Rough figures, taken from calculations and perturbed at random

At the approximate HSE level, As on Si's site next to a vacancy of Si in 4H-SiC (P63mc) (remark: As_Si–v_Si(+1) can rearrange into a lower defect; As_Si–v_Si(0) can rearrange into a lower defect; As_Si–v_Si can rearrange into a lower defect) shows a transition level ε(0/+1) measured from the VBM of 0.38 eV. At the approximate HSE level, the phosphorus-hafnium pair (P_Si–Hf_Si) in β-trisilicon tetranitride (remark: some electrons of Hf_Si(-2) may be the host's own) shows a pair binding energy ((Hf_Si-P_Si)^{-3} from Hf_Si^{-2} + P_Si^{-1}, energy cost of separating the pair) of 1.24 eV. According to approximate HSE, S on C's site next to Si on C's site in C (Fd-3m) has a pair binding energy ((S_C-Si_C)^{+2} from S_C^{+2} + Si_C^{0}, energy cost of separating the pair) of -0.44 eV. According to approximate HSE, the germanium-aluminum pair (Ge_La–Al_La) in hexagonal lanthanum(III) oxide has a pair binding energy (Fermi energy at the conduction band edge, energy cost of separating the pair) of 0.35 eV. At the approximate HSE level, the vacancy-yttrium pair (V_Al–Y_Al) in alpha-aluminium oxide (remark: Y_Al–v_Al can rearrange into a lower defect; v_Al can rearrange into a lower defect) shows a pair binding energy (neutral defects, energy cost of separating the pair) of 0.82 eV. At the approximate HSE level, the vacancy-zirconium pair (V_Y–Zr_Y) in cubic yttrium(III) oxide (Ia-3, #206) shows a pair binding energy (Fermi energy at mid-gap, energy cost of separating the pair) of 1.12 eV. At the approximate HSE level, the sulfur-carbon pair (S_N–C_N) in BN (boron nitride) (F-43m, #216) shows a transition level ε(0/+1) measured from the VBM of 0.99 eV. According to approximate HSE, the tungsten-lanthanum pair (W_Hf–La_Zr) in ordered Hf0.5Zr0.5O2 (Pc, #7) (ordered alloy structure) has a transition level ε(−3/−2) measured from the VBM of 4.62 eV.